Surrogate-model predictions

ML-r2SCAN+rVV10 run on NdTe(100) (Fm-3m) grown on OsAs2(101) (Pnnm) (remark: this method failed a lab check: work of separation) finished: work of separation = 1.8 J/m2
ML-r2SCAN+rVV10 run on P-31c Ti6O(0001) on Im-3m Na(111) finished: work of separation = 1.3 J/m2
ML-r2SCAN+rVV10 run on SrCN2(01-12) (R-3m) grown on ZrGeTe4(010) (Cmc2_1) finished: work of separation = 0.3 J/m2
ML-r2SCAN+rVV10 run on SrTl(110) (Pm-3m) grown on LiF(100) (Fm-3m) (remark: this method failed a lab check: work of separation) finished: work of separation = 0.5 J/m2
ML-r2SCAN+rVV10 run on AuSn4(010) (Ccce) grown on RbO(011) (Immm) (remark: this method failed a lab check: work of separation) finished: work of separation = 0.4 J/m2
ML-r2SCAN+rVV10 run on MoC(10-10) (P-6m2) grown on PrSF(001) (P4/nmm) (remark: this method failed a lab check: work of separation) finished: work of separation = 1.5 J/m2
ML-r2SCAN+rVV10 run on Al(001) on BN(0001) (layered boron nitride structure) (remark: this method failed its lab check) finished: work of separation = 0.3 J/m2
ML-r2SCAN+rVV10 run on P63/mcm Hf5Ge3(10-10) on P63/mmc Ta4AlC3(0001) finished: work of separation = 4.3 J/m2
ML-r2SCAN+rVV10 run on Fm-3m Al(110) on Pnnm FeSe2(101) (remark: this method failed a lab check: work of separation) finished: work of separation = 1.3 J/m2
ML-r2SCAN+rVV10 run on Im-3m Cr(100) on Cmce CoGe2(111) finished: work of separation = 3.1 J/m2
ML-r2SCAN+rVV10 run on Cu3Sn(001) (Pmmn) grown on BaMgF4(010) (Cmc2_1) (remark: this method failed a lab check: work of separation) finished: work of separation = 0.3 J/m2
ML-r2SCAN+rVV10 run on Cu2SnTe3(010) (Imm2) grown on NbIr(110) (P4/mmm) finished: work of separation = 2.4 J/m2
ML-r2SCAN+rVV10 run on Pm-3m Sc3InN(110) on Pm-3m TiRu(100) finished: work of separation = 3.2 J/m2
ML-r2SCAN+rVV10 run on YRh2(111) (Fd-3m) grown on Mo(111) (Im-3m) finished: work of separation = 3.7 J/m2
ML-r2SCAN+rVV10 run on MgAu(110) (Pm-3m) grown on PbI2(0001) (P6_3mc) (remark: this method failed a lab check: work of separation) finished: work of separation = 0.3 J/m2
ML-r2SCAN+rVV10 run on Fm-3m ThN(100) on Imm2 Cu2GeTe3(101) finished: work of separation = 1.7 J/m2
ML-r2SCAN+rVV10 run on TiSe2(0001) (P-3m1) grown on GeF2(100) (P2_12_12_1) (remark: this method failed a lab check: work of separation) finished: work of separation = 0.2 J/m2
ML-r2SCAN+rVV10 run on P63/mmc CuS(0001) on Cmcm Fe3Al2Si4(010) finished: work of separation = 2.5 J/m2
ML-r2SCAN+rVV10 run on Ca3GeO(121) (Imma) grown on SnO2(110) (P4_2/mnm) finished: work of separation = 2 J/m2
ML-r2SCAN+rVV10 run on Pnma Ni2Si(001) on P2/c ScTaO4(110) (remark: this method failed a lab check: work of separation) finished: work of separation = 1.4 J/m2
ML-r2SCAN+rVV10 run on Fd-3m Ge(110) on I41/amd BaCu2O2(100) finished: work of separation = 1 J/m2
ML-r2SCAN+rVV10 run on W(110) (Im-3m) grown on PtS(100) (P4_2/mmc) (remark: this method failed a lab check: work of separation) finished: work of separation = 2.9 J/m2
ML-r2SCAN+rVV10 run on Pmc21 ScAlN2(010) [wurtzite (10-10)] on Pca21 ZrO2(100) finished: work of separation = 2.1 J/m2
ML-r2SCAN+rVV10 run on Pnma CaTiO3(001) on I-43d Bi4Ge3O12(110) finished: work of separation = 1.2 J/m2
ML-r2SCAN+rVV10 run on RuGa2(001) (Fddd) grown on HfO2(111) (Fm-3m) finished: work of separation = 0.9 J/m2
ML-r2SCAN+rVV10 run on LaOF(100) (P4/nmm) grown on ZnCl2(110) (Pna2_1) finished: work of separation = 0.4 J/m2
ML-r2SCAN+rVV10 run on Sc5Ge3(0001) (P6_3/mcm) grown on Hf5Si3(0001) (P6_3/mcm) finished: work of separation = 3.9 J/m2
ML-r2SCAN+rVV10 run on Cmcm LaRh(010) on P63/mcm Ti5Si3(10-10) finished: work of separation = 2.6 J/m2
ML-r2SCAN+rVV10 run on Cmmm Ta5B6(010) on I4/mmm WSi2(110) finished: work of separation = 5.2 J/m2
ML-r2SCAN+rVV10 run on NdTe(100) (Fm-3m) grown on Ta5B6(010) (Cmmm) finished: work of separation = 2.4 J/m2
ML-r2SCAN+rVV10 run on Sc2C(0001) (P-3m1) grown on BaTiSi3O9(0001) (P-6c2) (remark: this method failed a lab check: work of separation) finished: work of separation = 2.4 J/m2
ML-r2SCAN+rVV10 run on LaH2(110) (Fm-3m) grown on InS(010) (Pnnm) (remark: this method failed a lab check: work of separation) finished: work of separation = 2.2 J/m2